Calculated results with some random noise added

1. Cu2O [Pn-3m], interstitial beryllium diffusion, cuprite, charge +2: approximate HSE06 (remark: In r2SCAN a form with the displaced host atom further from the guest, or the host further rearranged, lies up to 0.1 eV below the lowest compact form; The lowest form's or the saddle's largest moves, in the smaller cell and then in HSE06, add up to over 0.8 Å, so HSE06's value is less sure) migration barrier (in all three dimensions) 0.74 eV
2. fcc Ni, Mg_Ni bound to a nearest-neighbour Ni vacancy: approximate r2SCAN long-range migration barrier (in all three dimensions) 1.14 eV
3. Si [Fd-3m], interstitial As atom, q = +1, diamond-cubic: approximate r2SCAN (remark: In r2SCAN a form with the displaced host atom further from the guest, or the host further rearranged, lies up to 0.1 eV below the lowest compact form) activation energy for migration (in all three dimensions) 0.28 eV
4. MgO [Fm-3m], migration of interstitial Br, rock-salt, charge +1: approximate r2SCAN (remark: The lowest form's or the saddle's largest moves, in the smaller cell and then in HSE06, add up to over 0.8 Å, so HSE06's value is less sure) kinetic barrier to long-range diffusion (in all three dimensions) 1.92 eV
5. Al2O3, interstitial Cl atoms carrying total charge -1, θ-phase: approximate r2SCAN migration energy (along [0 1 0]) 0.17 eV
6. Ag, Nb_Ag-V_Ag pair, fcc: approximate r2SCAN migration enthalpy (in all three dimensions) 0.37 eV
7. ZrO2, Hf_int with charge +4, monoclinic: approximate r2SCAN kinetic barrier to long-range diffusion (along [1 0 0]) 2.13 eV
8. α-quartz SiO2, interstitial B atoms carrying total charge -1: approximate HSE06 (remark: The r2SCAN search in the smaller supercell gave a path whose top lies 0.4 eV above this path's highest saddle in that same cell) migration energy (in all three dimensions) 2.41 eV
9. Au [Fm-3m], Ga migration by the vacancy mechanism, fcc, on Au's site, paired with a vacancy of Au: approximate r2SCAN hopping barrier for long-range diffusion (in all three dimensions) 0.33 eV
10. SnO2 [P42/mnm], scandium hopping via vacancies, rutile, on Sn's site, paired with a vacancy of Sn, charge -5: approximate r2SCAN (remark: r2SCAN's barrier changed by -0.33 eV from the smaller supercell to the larger, so it may not be converged in the cell's size; The guest and the vacancy have formal charges of one sign, so they may repel, and be kept together only by the definition) rate-limiting migration barrier (in all three dimensions) 2.46 eV
11. TiC [Fm-3m], Zn migration by the vacancy mechanism, rock-salt, on Ti's site, paired with a vacancy of Ti: approximate r2SCAN (remark: The search reached its limit of time before it had tried every likely hop, so a lower path is likelier than usual; The C atoms round a vacancy of Ti can bond to each other in many ways, of which a search meets only some) diffusion barrier (in all three dimensions) 5.26 eV
12. cubic BN, Zn substituting B and migrating via a B vacancy with charge -4: approximate HSE06 (remark: The guest and the vacancy have formal charges of one sign, so they may repel, and be kept together only by the definition) hopping barrier for long-range diffusion (in all three dimensions) 3.21 eV
13. orthorhombic YF3, Mg(i)^+2: approximate HSE06 migration barrier (along [0 1 0]) 2.05 eV
14. ZnS [F-43m], Se substituting S and migrating via a S vacancy with charge +2, zinc-blende: approximate r2SCAN migration energy (in all three dimensions) 2.02 eV
15. GaN [P63mc], oxygen migration by the vacancy mechanism, wurtzite, on N's site, paired with a vacancy of N, charge +2: approximate r2SCAN (remark: The guest and the vacancy have formal charges of one sign, so they may repel, and be kept together only by the definition) migration enthalpy (within the (0 0 1) plane) 3.63 eV
16. orthorhombic NiSi, Cr on the Ni site paired with a Ni vacancy: approximate r2SCAN migration barrier (along [0 1 0]) 2.42 eV
17. HfO2 [P21/c], Br on interstitial sites, q = -1, monoclinic: approximate HSE06 (remark: The r2SCAN search in 240 sites also met a path whose top is at only about 1.2 eV) energy barrier for diffusion (excluding formation) (within the (1 0 0) plane) 1.63 eV
18. zinc-blende BAs, +1 state of P in interstitial configuration: approximate HSE06 migration enthalpy (in all three dimensions) 1.25 eV
19. Nb [Im-3m], Sn migration by the vacancy mechanism, bcc, on Nb's site, paired with a vacancy of Nb: approximate r2SCAN diffusion barrier (in all three dimensions) 0.6 eV
20. AlAs [F-43m], Be substituting Al and migrating via a Al vacancy, q = -4, zinc-blende: approximate r2SCAN (remark: The guest and the vacancy have formal charges of one sign, so they may repel, and be kept together only by the definition) kinetic barrier to long-range diffusion (in all three dimensions) 1.82 eV
21. fluorite-type NiSi2, B interstitial: approximate r2SCAN migration barrier (at least along [1 0 0]) 0.03 eV
22. SiC [F-43m], Hf_i(+4), 3C: approximate HSE06 activation energy for migration (in all three dimensions) 3.01 eV
23. CaF2 [Fm-3m], Cl migration by the interstitial mechanism, fluorite-type, charge +1: approximate r2SCAN migration barrier (in all three dimensions) 1.15 eV
24. Co [P63/mmc], Si on the Co site paired with a Co vacancy, hcp: approximate r2SCAN hopping barrier for long-range diffusion (within the (0 0 1) plane) 0.72 eV
25. ZrSiO4 [I41/amd], interstitial Ca atom in the +2 charge state, zircon-type: approximate HSE06 rate-limiting migration barrier (along [0 0 1]) 0.02 eV
26. β-Ga2O3, Ag on interstitial sites [+1]: approximate HSE06 activation energy for migration (along [0 1 0]) 0.13 eV
27. GaAs [F-43m], interstitial N in charge state 0, zinc-blende, unpaired electrons: 1: approximate HSE06 migration barrier (in all three dimensions) 1.52 eV
28. bulk 2H-WSe2, Si interstitial carrying total charge +2: approximate HSE06 diffusion barrier (within the (0 0 1) plane) 0.92 eV
29. ZrN [Fm-3m], vacancy-assisted Ge on Zr sites (with V_Zr), rock-salt: approximate r2SCAN rate-limiting migration barrier (in all three dimensions) 3.08 eV
30. WS2, Au atom at an interstitial site [+1], bulk 2H: approximate r2SCAN (remark: r2SCAN's barrier changed by -0.10 eV from the smaller supercell to the larger, so it may not be converged in the cell's size) kinetic barrier to long-range diffusion (within the (0 0 1) plane) 0.48 eV
31. Sc2O3, Be_Sc with a neighbouring V_Sc in the -4 charge state, bixbyite: approximate HSE06 (remark: The guest and the vacancy have formal charges of one sign, so they may repel, and be kept together only by the definition) long-range migration barrier (in all three dimensions) 2.26 eV
32. InGaZnO4 [P2/m], Hf(i)^+4, ordered crystalline: approximate r2SCAN (remark: In r2SCAN a form with the displaced host atom further from the guest, or the host further rearranged, lies up to 0.9 eV below the lowest compact form) activation energy for migration (along [0 1 0]) 1.58 eV